At the ML-r²SCAN level, Zr₃Ti₃Nb₆Sn₃W (P6₃/mmc) shows an imaginary part of the relative permittivity at 633 nm of 25.